crystal	space group	method	valence-band separation E<sub>v1</sub> − E<sub>v2</sub> [eV]
Ca<sub>2</sub>InCl<sub>5</sub> (calcium indium chloride)	Cmcm	ML-r²SCAN+rVV10	0.00
Hg<sub>2</sub>LaNbO<sub>6</sub> (mercury lanthanum niobium oxide)	P1	ML-DFT (r2SCAN)	0.18
NaO<sub>5</sub>PtRbSe<sub>2</sub>	P4/nmm	ML-DFT (r2SCAN)	0.29
As<sub>3</sub>Cl<sub>3</sub>GeO<sub>16</sub>Sn<sub>8</sub>	R-3m	ML-DFT (r2SCAN)	0.01